Output of a DFT surrogate (not first-principles results)

We ran ML-G0W0 with spin-orbit coupling on Mg₆Se₅Te (#12) and found that its predicted band gap is 2.7 eV. When AuIn₃O₆ (#61) is calculated with ML-HSE, the predicted band gap is 2.6 eV. When AgCuPO₄ (#2) is calculated with ML-HSE, the predicted band gap is 3.0 eV. We ran ML-HSEsol on SeBa (#14) and found that its predicted band gap is 2.8 eV. We ran ML-HSEsol on Tl₂₄PbHg₇Cl₄₀ (#119) and found that its predicted band gap is 3.1 eV. When Be₄In₂O₇ (#194) is calculated with ML-HSE, the predicted band gap is 4.1 eV. We ran ML-HSE on C₁₆H₁₀Cl₄O₆Fe (#2) and found that its predicted band gap is 3.4 eV. When Sc4GeTe3 (I4/mmm) is calculated with ML-HSE, the predicted band gap is 0.0 eV. We ran ML-HSE on Ca(SeH)₂ (#164) and found that its predicted band gap is 4.0 eV. We ran ML-HSE on Sn₃Se₄ (#55) and found that its predicted band gap is 0.4 eV. When Ca₄NiSe₅ (#12) is calculated with ML-HSE, the predicted band gap is 2.0 eV. When Ge₃S₅ (#160) is calculated with ML-HSE06+D3, the predicted band gap is 1.6 eV.